Crystal	Symmetry	Theory	Remark	Result
β-In0.25Ga1.75O3/β-Al0.5In0.5GaO3 interface, coherently strained to (001)-oriented β-Al0.75Ga1.25O3	-	an ML model of a dielectric-dependent hybrid + SOC	this method failed a lab check	hole barrier from the first layer into the second -0.2 eV
Sr3Sn4Pb	Cmcm	ML-r²SCAN	-	phonon-limited resistivity at 300 K 85 μΩ cm
Ba4SnP	Cmmm	ML-r²SCAN	-	energy of formation -0.8 eV/atom
CaPd4Zn2Al	R-3m	ML-r²SCAN	-	energy of formation -0.7 eV/atom